Na3Mg10Fe2Ni6O27 (P21/c) | ML-r2SCAN | formation enthalpy: -1.96 eV per atom